Output of a DFT surrogate (not calculations)

ML-r2SCAN+U run on ZrFe2Sr3O8 in P4/mmm, tetragonal, (1 1 0)-oriented surface finished: surface energy γ = 1.13 J/m²
ML-r2SCAN meta-GGA run on Ni9CrGe2 in P4/mmm, tetragonal finished: bulk elastic modulus = 209 GPa
ML-r2SCAN meta-GGA run on AlVAsO in P4/nmm, tetragonal finished: ΔH_f = -1.27 eV/atom
ML-r2SCAN meta-GGA run on PtZn14Co in I-4m2, tetragonal finished: Drude plasma frequency = 4.64 eV